Surrogate-model predictions

estimated HSE gives the complex formed by a substitutional F impurity at the As site and a substitutional Te impurity at the As site in zincblende aluminium arsenide a binding energy (positive if they attract) (F_As(-2) + Te_As(+1) → F_As–Te_As(-1)) of 1.26 eV. surrogate HSE predicts that the complex formed by a substitutional Mg impurity at the Ga site and a Ga-site vacancy in wurtzite gallium mononitride has a binding energy (positive if they attract) (Mg_Ga(-1) + v_Ga(-3) → Mg_Ga–v_Ga(-4)) of -1.33 eV. surrogate HSE predicts that Mg on Si's site next to Pd on Si's site in diamond cubic Si (Fd-3m) has a binding energy (positive if they attract) (Mg_Si(0) + Pd_Si(0) → Mg_Si–Pd_Si(0)) of 2.17 eV. ML-estimated HSE gives the complex formed by a substitutional B impurity at the Si site and a substitutional Li impurity at the Si site in α-quartz silicon(IV) oxide (P3221) a binding energy (positive if they attract) (B_Si(-1) + Li_Si(-2) → B_Si–Li_Si(-3)) of -0.74 eV. ML-predicted HSE gives Se on O's site next to a vacancy of O in monoclinic HfO2 (P21/c) a binding energy (positive if they attract) (Fermi level at mid-gap) of 1.34 eV. estimated HSE gives the complex formed by a substitutional Cd impurity at the B site and a substitutional Sb impurity at the B site in c-boron monoarsenide a binding energy (positive if they attract) (Cd_B(-1) + Sb_B(+2) → Cd_B–Sb_B(+1)) of 0.63 eV. ML-predicted HSE predicts that La on Zr's site next to W on Zr's site in monoclinic ZrO2 (P21/c) has a binding energy (positive if they attract) (La_Zr(0) + W_Zr(+2) → La_Zr–W_Zr(+2)) of 0.37 eV. ML-HSE gives As on Ga's site next to Mo on Ga's site in zinc-blende GaAs (F-43m) a binding energy (positive if they attract) (Fermi level at mid-gap) of 0.29 eV.